Learned estimates of DFT results for materials that may not exist (not calculations).

When a film of cubic KCl(100) on cubic InP(100) is calculated with ML-r2SCAN+rVV10 with HSE06 band edges, the valence offset (film less substrate) is -3.25 eV.
We ran ML-r2SCAN meta-GGA on the (111) surface of Li3Au in Pm-3m and found that its work function is 3.21 eV.